All values below are estimates from a machine-learned model of what the named method would give, not calculations or measurements. Some random noise has been added.

Result for a pair of adjacent defects in BeO (P63mc) comprising one Nb atom in an interstitial position and a single S atom replacing O (remark: all defects neutral), ML-HSE06 level, pairwise binding energy: 0.5 eV.
Next is a single Be atom replacing Si at an interface site in the Pt2Si/SiGe(001) stack (remark: an idealized interface), where ML-r2SCAN puts the interface segregation energy at about -1.2 eV.
The entry for a single F interstitial immediately neighbouring N substituting for O in hexagonal La2O3 records the ML-HSE06 pairing energy (isolated neutral defects minus neutral pair, positive if bound) as 0.7 eV.
For an overlayer of CuAu(101) on SiC(10-10) (4H structure) with 6.5e14 atoms/cm² of Cr at the buried interface (remark: not checked against measurements), the separation energy per unit area (after relaxation, impurity kept on the side that minimizes the energy) expected from ML-r2SCAN is about 1.93 J/m².
Using ML-r2SCAN, we find that the bulk-to-interface transfer energy (dopant energy at the best interface site minus that in the semiconductor) for an interface between Ca5Ge3 (relaxed from COD 1525750) and SiGe(001) containing a single B interstitial (remark: an idealized interface) is -3.2 eV.
For one Co atom in an interstitial position at the junction of Bi and Si(001) (remark: an idealized interface), the ML-r2SCAN dopant segregation energy (best interface site relative to the semiconductor interior, negative if the interface is preferred) is -0.65 eV.
For the W interstitial at an interface site in the YH2/Si(001) stack (remark: an idealized interface), the bulk-to-interface transfer energy (dopant energy at the best interface site minus that in the semiconductor) expected from ML-r2SCAN is about -2.42 eV.
The ML-HSE06 value of the capture energy (drop in energy on adding one neutral interstitial to the neutral cluster) for Ge (Fd-3m) containing an extra Ti atom between lattice sites attached to a cluster of three Bi substituted next to a vacancy is 1.6 eV.
The ML-r2SCAN value of the relaxed work of separation (cost per unit area of detaching the film, with the impurity on the more favourable face) for Bi(0001) deposited over 0.86 ML of F on fluorite-type NiSi2(110) (remark: not checked against measurements) is 0.2 J/m².
[ML-r2SCAN] The interface segregation energy (lowest-energy interface site minus semiconductor bulk site) for the Cu interstitial at the buried interface of ZrMo2-covered Si(110) (remark: an idealized interface) is -2.2 eV.
At the ML-HSE06 level, the pair binding energy (energy of the isolated neutral defects minus that of the neutral pair) for the nearest-neighbour pair of a vacancy on the O sublattice and the Pd_Si substitutional defect in zircon, ZrSiO4 is 5.9 eV.
In the ML-r2SCAN+rVV10 description of a layer of Mg(0001) on a substrate of fluorite-type CaF2(111) with 0.92 ML of C sandwiched between them (remark: this method failed a lab check: a work of adhesion's change between two substrates), the relaxed separation work is 0.7 J/m2.
